compound, symmetry, theory, volume [Å³/atom]
Ra3Al2O5Cl2, I213, ML-DFT (r2SCAN), 21
CeCaO2Te, I4mm, ML-hybrid DFT (HSE06), 20
Nb4Ag3, R-3m, ML-DFT (r2SCAN), 18
Ru8H6O4, Cc, ML-r²SCAN+rVV10, 9.1
BeSc2Ge2N4, Pmc21, ML-r²SCAN+rVV10, 12
V2Ni9As, P4/mmm, ML-DFT (r2SCAN), 11
Pd3Ge2Te2, I213, ML-DFT (r2SCAN), 21
Si3C2S2, P-4m2, ML-r²SCAN+D4, 15
CsTiO(NbO3)3, C2/c, ML-r²SCAN+rVV10, 15
AuBi2, C2/m, ML-r²SCAN+rVV10, 27
Sm2Cr3B6, Cmmm, ML-DFT (r2SCAN), 11
Sc2Ti4Ni2Bi2C3, P4/mmm, ML-DFT (r2SCAN), 15